ML estimates for real and hypothetical materials (not calculations).

We ran ML-r2SCAN+rVV10 on a C2/c Nb2O5(100)/P63/mmc Ti2AlC(0001) junction (remark: this method failed a lab check) and found that its interface separation energy is 4.71 J m-2. When a Fm-3m TbN(100)/Fm-3m Cu(100) junction, coincidence cell 2 is calculated with ML-r2SCAN+rVV10 (remark: this method failed a lab check), the interface separation energy is 1.70 J m-2. When C2/m TaAs2(10-1) on Pnma YAlO3(100) is calculated with ML-r2SCAN+rVV10 (remark: this method failed a lab check), the interface separation energy is 0.81 J m-2. When a Cc BiScO3(010)/P63mc GaN(11-20) junction is calculated with ML-r2SCAN+rVV10 (remark: this method failed a lab check), the interface separation energy is 2.27 J m-2. We ran ML-r2SCAN+rVV10 on a Pm-3m YbIn(110)/R-3m Bi2Se3(0001) junction (remark: this method failed a lab check) and found that its interface separation energy is 1.32 J m-2. We ran ML-r2SCAN+rVV10 on Fm-3m CaSe(100) on Pnma YFeO3(110) (remark: this method failed a lab check) and found that its interface separation energy is 0.91 J m-2. When Pm-3m FeNi3(111) on I4/mmm Ba4Sb2O(001) is calculated with ML-r2SCAN+rVV10 (remark: this method failed a lab check), the interface separation energy is 1.40 J m-2. When a Fm-3m ScSe(100)/Fm-3m Co2MnGe(100) junction is calculated with ML-r2SCAN+rVV10 (remark: this method failed a lab check), the interface separation energy is 2.63 J m-2. We ran ML-r2SCAN+rVV10 on a Pnma NaMgF3(001)/I-42d CdGeAs2(101) junction, coincidence cell 2 (remark: this method failed a lab check) and found that its interface separation energy is 0.37 J m-2. We ran ML-r2SCAN+rVV10 on Cmcm LaRh(111) on I41/amd HfSiO4(110) (remark: this method failed a lab check) and found that its interface separation energy is 1.23 J m-2. We ran ML-r2SCAN+rVV10 on a R-3m KPrO2(10-14)/P-4m2 HgCdTe2(100) [zincblende (110)] junction (remark: this method failed a lab check) and found that its interface separation energy is 0.41 J m-2. When a Fm-3m Co2MnSn(111)/Fm-3m SrF2(111) junction is calculated with ML-r2SCAN+rVV10 (remark: this method failed a lab check), the interface separation energy is 0.80 J m-2. We ran ML-r2SCAN+rVV10 on I41/amd YPO4(110) on Fddd RuAl2(111) (remark: this method failed a lab check) and found that its interface separation energy is 0.93 J m-2. When a P63/mmc InSe(0001)/R3m KNO3(11-20) junction is calculated with ML-r2SCAN+rVV10 (remark: this method failed a lab check), the interface separation energy is 0.18 J m-2. When a R32 Ni3S2(10-11)/F-43m InP(111)B junction is calculated with ML-r2SCAN+rVV10 (remark: this method failed a lab check), the interface separation energy is 1.25 J m-2. When a Pm-3m TlCl(100)/Pnma SrCaSn(100) junction is calculated with ML-r2SCAN+rVV10 (remark: this method failed a lab check), the interface separation energy is 0.86 J m-2. When a Pbam Ca2SnO4(010)/P-1 HfZrO4(001) [baddeleyite (001)] junction is calculated with ML-r2SCAN+rVV10 (remark: this method failed a lab check), the interface separation energy is 2.11 J m-2. When a Fm-3m Co2FeAl(110)/Pnna BiNbO4(110) junction is calculated with ML-r2SCAN+rVV10 (remark: this method failed a lab check), the interface separation energy is 1.52 J m-2. When a R-3c Al6Ge5(11-20)/P63/mmc WSe2(0001) junction is calculated with ML-r2SCAN+rVV10 (remark: this method failed a lab check), the interface separation energy is 0.30 J m-2. We ran ML-r2SCAN+rVV10 on a Pm-3m K3OI(110)/P63/mmc Co(10-10) junction, coincidence cell 2 (remark: this method failed a lab check) and found that its interface separation energy is 0.62 J m-2. We ran ML-r2SCAN+rVV10 on a R-3c LaCuO3(10-14)/Fm-3m ScAs(100) junction (remark: this method failed a lab check) and found that its interface separation energy is 2.94 J m-2. We ran ML-r2SCAN+rVV10 on a P-3m1 PtSe2(0001)/P4mm BaTiO3(100) junction (remark: this method failed a lab check) and found that its interface separation energy is 0.49 J m-2. We ran ML-r2SCAN+rVV10 on a P-6c2 BaTiSi3O9(0001)/Fm-3m PbSe(110) junction (remark: this method failed a lab check) and found that its interface separation energy is 0.93 J m-2. When an I-42d CuBS2(101)/P4/nmm BiOF(001) junction is calculated with ML-r2SCAN+rVV10 (remark: this method failed a lab check), the interface separation energy is 0.57 J m-2. We ran ML-r2SCAN+rVV10 on a Pm-3m Ni3Si(110)/Pm-3m ScPb3(110) junction, coincidence cell 3 (remark: this method failed a lab check) and found that its interface separation energy is 3.07 J m-2. When a P-3m1 HfS2(0001)/Cmcm DyCl3(001) junction is calculated with ML-r2SCAN+rVV10 (remark: this method failed a lab check), the interface separation energy is 0.19 J m-2. We ran ML-r2SCAN+rVV10 on a Fm-3m InTe(111)/Fm-3m CaO(100) junction (remark: this method failed a lab check) and found that its interface separation energy is 0.56 J m-2. We ran ML-r2SCAN+rVV10 on an Im-3m Ta(100)/F-43m BP(100) junction (remark: this method failed a lab check) and found that its interface separation energy is 4.64 J m-2. We ran ML-r2SCAN+rVV10 on a C2/c CaAl4O7(110)/Cmcm Al2TiO5(010) junction (remark: this method failed a lab check) and found that its interface separation energy is 1.70 J m-2. We ran ML-r2SCAN+rVV10 on an I4/mmm MoSi2(101)/P4/mbm Nb3Si2(100) junction, coincidence cell 3 (remark: this method failed a lab check) and found that its interface separation energy is 3.59 J m-2. We ran ML-r2SCAN+rVV10 on a Fm-3m HfB12(100)/Pnma CaTiO3(010) junction (remark: this method failed a lab check) and found that its interface separation energy is 2.57 J m-2. When a Fm-3m Cu(111)/I4/mmm Rb2HgO2(001) junction, coincidence cell 2 is calculated with ML-r2SCAN+rVV10 (remark: this method failed a lab check), the interface separation energy is 0.34 J m-2.